rhombohedral AlTePd2Pt5Au in R3m by ML-r2SCAN → plasmonic quality factor −ε_1/ε_2 at 633 nm 0.3
tetragonal LiTi2Al6Re4B6 in I4/m by ML-r2SCAN → plasmonic quality factor −ε_1/ε_2 at 633 nm 0.0